Properties predicted by machine learning for possibly hypothetical materials (not first-principles results).

With ML-DFT-r2SCAN, we obtain for Al3InMoO9 in I-43m a predicted energy gap of 3.26 eV.
Calculations on a TiAl(001) contact on GeSb2Te4(0001) with ML-r2SCAN+rVV10 with HSE06 band edges (remark: this method failed a lab check) yield a barrier height Φ_Bn of -0.14 eV.